# Machine-learning estimates for real and hypothetical materials (not first-principles results)

## P-6m2 MoP(10-10) on Pnma SrHfO3(001)
ML-r2SCAN+rVV10 with HSE06 band edges results
remark: this method failed a lab check
n-SBH: 1.87 eV

## amorphous Sb32Ga23Te45
ML-r2SCAN+rVV10 results
remark: a learned potential made the glass
Young's modulus of elasticity: 28.8 GPa

## orthorhombic LaAg7Al5 (Imm2)
ML-r2SCAN results
modulus of elasticity in shear: 41.2 GPa

## C12H17N3O7 (P-1)
ML-r2SCAN+rVV10 results
estimated energy gap: 2.87 eV